SrCa<sub>2</sub>YS<sub>4</sub> (space group P2/m) / ML-r2SCAN / bandwidth of hyperbolic dispersion 0.00 eV
PbP2N4 (space group Pna21), Al on P's site / ML-r²SCAN+rVV10, against HSE06's band edges / deepest defect transition level, from the nearer of the VBM and CBM 0.8 eV